Estimates, from a fitted model

# ML-estimated enthalpy of formation ΔH_f [eV/atom]; ML-estimated volume per atom [Å³/atom]
Na3Pr2Nb3O12 = -3.01, 13.33
TiMg3 = 0.01, 20.9
BeZn6S7 = -1.07, 18.97
P2B = -0.35, 13.58
GdAgF4 = -3.27, 14.34
Ba2Sb3 = -0.97, 36.8
Cu2Ge5AsH = 0.02, 17.28
trifluorophosphine = -2.43, 17.53
EuPt3 = -0.76, 17.66
rhodium tribromide = -0.59, 25.5
MgPb3S2O10 = -1.72, 13.86
Ba2Er = 0.03, 49.8
Al4Ni2O7 = -2.82, 9.43
Sr2InP3PbO13 = -2.54, 13.32
PO2 = -2.17, 13.53
Si3Mn7 = -0.32, 12.14